Estimates, from a fitted model

Columns: ML-estimated highest optical phonon frequency [cm-1]; ML-estimated compression modulus [GPa]; ML-estimated melting temperature T_m [kelvin]; ML-estimated enthalpy of formation [eV/atom]
Ba₃ZnIrO₆: 640, 110, 1660, -2.29
CaIn₂Si₂O₈: 987, 120, 1888, -2.75
KRuNO [I4/mcm, no. 140]: 986, 57, 1089, -0.69
LiS: 518, 32, 924, -1.14
Rb₅CoO₄ [Pbca, no. 61]: 597, 29, 986, -1.38
GdTeBr₇ [Pc, no. 7]: 223, 13, 610, -1.13
Ca₄IrS₃O₁₅: 1210, 75, 1347, -2.31
ZnPO₃: 1083, 90, 1191, -2.21
Y₃In₂N₅: 561, 160, 1936, -1.18
Ba₂Al₃Ge₂F₅: 452, 55, 1165, -2.47
Ce₂Si₇Ru₃: 454, 140, 1772, -0.73
HoCrSb₄F₅: 451, 41, 1041, -2.06
InSbO₃ [Pnma, no. 62]: 666, 80, 1269, -1.65
Rb₂MnO₂: 497, 39, 1126, -1.66
Zn₀.₀₂Sr₁.₉₈TlCuO₅.₂₄: 638, 120, 1460, -1.82
Rb₂AgBiBr₆ [Fm3̄m, no. 225]: 181, 24, 790, -1.22
FeNi₂H₆: 1484, 130, 849, 0.02
IrMgPr: 264, 80, 1325, -0.57
Ga₂MnNiO₆: 687, 200, 1548, -1.91
RbSr(FeF₄)₃ [Pna2₁, no. 33]: 656, 45, 949, -2.92
ZrB₆: 1238, 190, 2570, -0.34
K₂SmCo₂F₉: 526, 57, 1149, -3.10
CaGe₁.₈₄Zn₀.₁₆Sb₂: 226, 48, 997, -0.40
LaPdO₂: 566, 120, 1924, -2.43
Hf₀.₀₆Zr₀.₉₄SiO₄ [I4₁/amd, no. 141]: 1010, 230, 2189, -3.53
LiSbOF4: 869, 33, 824, -2.50
Zn₂AgAu₀.₉₉Pd₀.₀₁: 170, 120, 996, -0.16
Rb2PdBr4: 241, 12, 738, -1.41
Sc₃PC [Pm3̄m, no. 221]: 553, 120, 2275, -1.10
CeC₃N₅: 2264, 63, 1175, -0.43
Cr₃K₂Pt₆ [C2/c, no. 15]: 256, 100, 1540, -0.28
NaCdCO3F: 1529, 66, 1170, -1.91